ML estimates for real and hypothetical materials (not simulated directly)

## face-centered cubic Pt (100)/monoclinic LaNbO4 (22-1)
ML-r2SCAN+rVV10 with HSE06 band edges results
remark: this method failed a lab check
Schottky barrier height for electrons: 2.31 eV

## Pd2Bi (space group P-3m1, trigonal), (10-10)-oriented surface
ML-r2SCAN+rVV10 results
workfunction: 4.35 eV

## Ca2Au8Sn (space group C2/m, monoclinic)
ML-HSE results
predicted bandgap energy: 0.00 eV

## YMgGe (space group I4/mmm, tetragonal)
ML-r²SCAN results
plasma frequency ω_p: 2.90 eV

## Cu2BeSiTe4 (space group I-4, tetragonal)
ML-r²SCAN results
predicted bandgap energy: 0.75 eV

## Au5Mg6 (space group Immm, orthorhombic)
ML-r²SCAN results
bulk modulus B: 83 GPa

## Zn2PN3 (space group Cmc21, orthorhombic), Va_Zn×, Zn-rich chemical potentials
ML-r²SCAN results
defect formation enthalpy ΔH_f: 4.70 eV

## CoSi2 (110)/PtTe2 monolayer junction
ML-r2SCAN+rVV10 with HSE06 band edges results
remark: this method failed a lab check
Schottky barrier height for electrons: 0.89 eV

## Fe2Rh3CuAl6 (space group Immm, orthorhombic)
ML-r²SCAN results
modulus of rigidity (G): 93 GPa

## MgNiY4O8 (space group R3m, rhombohedral)
ML-r2SCAN+U results
hole effective mass: 8.7 m_0

## amorphous Sn78Si13In9 oxide
ML-r2SCAN with HSE06's shift results
remark: a learned potential made the glass; this method failed a lab check
predicted band gap energy by the Tauc method: 2.46 eV

## NaCl-type ThP (100)/cubic La2O3 (110)
ML-r2SCAN+rVV10 with HSE06 band edges results
remark: this method failed a lab check
Schottky barrier height for electrons: 0.78 eV